# Estimates from a network trained on simulations for known or invented materials (not first-principles results)

Mg$_2$BN$_2$Br (C2/c, monoclinic); ML-r2SCAN + spin-orbit coupling; spin splitting of the conduction band 0.0 meV
BaRh$_2$Ga (R$\bar{3}$m, rhombohedral); ML-r²SCAN; optical reflectivity R at 450 nm 48.3 %